ML-r²SCAN+D3 gives amorphous Ge26S4Te70 (remark: a learned potential made the glass) a formation energy of 0.1 eV/atom.
ML-r²SCAN predicts that the (01-111) facet of Ga₂Pt₃Te [R-3m, #166] has a work function φ of 4.6 eV.
ML-r²SCAN gives Bi₃Sn₃Sc₁₀ [C2/c, #15] an enthalpy of formation of -0.7 eV/atom.
ML-r²SCAN+rVV10 predicts that La₃AsP₂ [Immm, #71] has a predicted band gap of 0.0 eV.
ML-r²SCAN predicts that In₃ScSe₆ [R3, #146] (temp. 300 K) has a lattice thermal conductivity κ_pure of isotopically pure material of 1.6 W/(m K).
ML-DD-RSH-CAM gives a V_Ag center in SnHgCuAgS₄ [I-4, #82] (remark: further charges may be stable) a charge-state transition level (0/−) referenced to the VBM of 0.0 eV.
ML-r²SCAN+rVV10 with HSE06 band edges predicts that Cu(111)/ZnAl₂O₄(001) (spinel type) has an electron barrier height of 2.6 eV.
ML-r²SCAN+rVV10 predicts that P-6m2 NbN(10-10) on a Pnma NiSi(001) substrate (remark: this method failed a lab check) has a work of separation (WoS) of 2.2 J m-2.